Machine-learning estimates for real and hypothetical materials (not simulated directly)

Hf4Mg15Ga2Pd3 [C2/m] by ML-r²SCAN -> ε″ (interband, 5 eV) 5.34
MnTiSe4 [C2/m] by ML-r²SCAN+rVV10 -> ε″ (interband, 5 eV) 7.48
ScTaCuRh [P4mm] by ML-r²SCAN -> ε″ (interband, 5 eV) 11.8
Pd4Ir5Ge [P4/mmm] by ML-r²SCAN -> ε″ (interband, 5 eV) 5.67
CrCo2 [I4/mmm] by ML-r²SCAN -> ε″ (interband, 5 eV) 6.84
ZrTaNb2Co2 [Fmm2] by ML-r²SCAN -> ε″ (interband, 5 eV) 12.0
Nb2V3Mn [P63/mmc] by ML-r²SCAN -> ε″ (interband, 5 eV) 13.4
Co4Ge5 [Pnma] by ML-r²SCAN -> ε″ (interband, 5 eV) 16.7
Ti2AuS4 [C2/m] by ML-r²SCAN -> ε″ (interband, 5 eV) 8.23
MnZrHf4 [C2/m] by ML-r²SCAN -> ε″ (interband, 5 eV) 8.8
Co15Fe19Y4 [P-3m1] by ML-r²SCAN -> ε″ (interband, 5 eV) 5.98
IrRhP [F-43m] by ML-r²SCAN -> ε″ (interband, 5 eV) 9.8